The numbers that follow are not calculations or measurements: all are machine-learned estimates of what the specified method would give. Some random noise has been added.

The ML-predicted r2SCAN prediction for the bulk-to-interface transfer energy (dopant energy at the best interface site minus that in the semiconductor) of a single F interstitial at the interface of Si(001) with an overlayer of Ca (remark: an idealized interface) is -4.1 eV.
With the ML-predicted HSE06 functional, the pair binding energy for P on the N sublattice in the first coordination shell of Sc at an interstitial site in GaN (remark: all defects neutral) works out to 1.19 eV.
For the solute segregation energy (energy with the dopant at its preferred interface site less that with it in the semiconductor) for the N_Si substitutional defect at the SiGe(001) face beneath a layer of Ru (remark: an idealized interface), the ML-predicted r2SCAN value is -1.43 eV.
With exchange and correlation described by ML-predicted HSE06, the pair binding energy (energy of the isolated neutral defects minus that of the neutral pair) for germanium containing one Ta atom in an interstitial position and Pd on the Ge sublattice as nearest neighbours is 1.8 eV.
